Machine-learning estimates, not calculations

* c-Si, vacancy of Si next to interstitial Na: estimated HSE06 (remark: shallow levels aren't counted) transition level above valence band (-1/-2) 1 eV
* θ-Al2O3, Nb on Al's site next to Sc on Al's site: surrogate HSE06 (remark: shallow levels aren't counted) (+2/+1) level measured from the valence band maximum 3.18 eV
* baddeleyite (ZrO2), Ag_Zr-N_i complex: ML-estimated HSE06 (remark: shallow levels aren't counted) transition level above valence band (-2/-4) 3.39 eV
* monoclinic HfO2 (space group P21/c), O atom at an interstitial site beside La at a Hf site: ML-HSE06 (remark: shallow levels aren't counted) ε(0/-1) referenced to the valence band edge 1.26 eV
* bixbyite In2O3 (space group Ia-3), single Se atom replacing O as a nearest neighbour of Y at a site normally held by In: surrogate HSE06 (remark: shallow levels aren't counted) E(+6/+4) − E_VBM 0.49 eV
* 4H-SiC (space group P63mc), substitutional Ti on the Si site and a single Zr atom replacing C side by side: estimated HSE06 (remark: shallow levels aren't counted) +3/+2 ionization level above the VBM 0.07 eV
* wurtzite GaN, arsenic at a nitrogen site paired with titanium in place of one gallium atom: ML-HSE06 (remark: shallow levels aren't counted) transition level above valence band (+1/0) 2.75 eV
* anatase TiO2 (space group I41/amd), nearest-neighbor pair of substitutional Sn on the Ti sublattice and Lu at a Ti site: estimated HSE06 (remark: shallow levels aren't counted) energy of the 0/-1 transition above the valence band top 0.95 eV
* cubic Y2O3, single O interstitial as a nearest neighbour of one Li atom in an interstitial position: ML-predicted HSE06 (remark: shallow levels aren't counted) ε(+2/+1) above the valence band maximum 0.46 eV
* bixbyite Sc2O3, nearest-neighbor pair of a Ga_Sc substitution and substitutional Ca on the Sc sublattice: ML-estimated HSE06 (remark: shallow levels aren't counted) E(+1/0) − E_VBM 0.64 eV
* HfZrO4 (space group Pc), Lu on Hf's site next to Si on Hf's site, an ordered alloy: ML-estimated HSE06 (remark: shallow levels aren't counted) transition level above valence band (+1/0) 0.63 eV
* BN (space group F-43m), F occupying one N site next to the O interstitial: estimated HSE06 (remark: shallow levels aren't counted) transition level above valence band (+1/0) 1.58 eV
* diamond-cubic Ge (space group Fd-3m), substitutional C on the Ge sublattice next to a Re_Ge substitution: estimated HSE06 (remark: shallow levels aren't counted) +1/0 ionization level above the VBM 0.59 eV
* molybdenite (MoS2) (space group P63/mmc), silicon on the molybdenum site next to a molybdenum vacancy: ML-predicted HSE06 (remark: shallow levels aren't counted) position of the -2/-3 level above the VBM 1.25 eV
* zinc-blende SiGe (space group F-43m), nearest-neighbor pair of Sn substituting for Ge and a Mg_Si substitution, an ordered alloy: ML-estimated HSE06 (remark: shallow levels aren't counted) thermodynamic 0/-1 level above the valence band 0.27 eV
* monoclinic Ga2O3, complex of Al in place of one Ga atom and an As_Ga substitution: ML-predicted HSE06 (remark: shallow levels aren't counted) +2/0 level relative to the VBM 2.9 eV
* w-AlN, one Y atom in place of a host Al atom next to Sc substituting for Al: estimated HSE06 (remark: shallow levels aren't counted) transition level above valence band (+1/0) 0.17 eV
* alpha-quartz SiO2 (space group P3221), Hf_Si-Se_O complex: ML-HSE06 (remark: shallow levels aren't counted) ε(+3/+2) referenced to the valence band edge 0.46 eV
* wurtzite ZnO, 1NN complex of the Zn_i defect with a single B atom replacing Zn: estimated HSE06 (remark: shallow levels aren't counted) position of the +3/+1 level above the VBM 2.01 eV